ML-r2SCAN predicts that the (122) surface of Hf2NiPt [Amm2] has a surface energy of 1.95 J/m2.

ML-r²SCAN+rVV10 gives a TaHfSe$_4$(014) slab [#11] a surface energy of 0.30 J/m2.

ML-r²SCAN+rVV10 predicts that a Nb$_2$K$_3$Br$_9$(10$\bar{1}$0) slab [#194] has a surface energy of 0.17 J/m2.

ML-r2SCAN gives a Rh$_5$Y(10$\bar{1}$2) slab [#191] a surface energy of 2.00 J/m2.

ML-r2SCAN predicts that a Ga$_4$GeSb$_2$Se(102) slab [#82] has a surface energy of 0.60 J/m2.

ML-r2SCAN gives a RhLa$_5$Ge$_2$(010) slab [#55] a surface energy of 0.84 J/m2.

ML-r²SCAN+rVV10 predicts that a Hg$_2$Ge$_3$Te$_3$S$_7$(0001) slab [#164] has a surface energy of 0.16 J/m2.

ML-r2SCAN predicts that an Al$_7$Ga$_8$Cu$_{15}$BiAgTe$_{32}$(10$\bar{1}$) slab [#1] has a surface energy of 0.36 J/m2.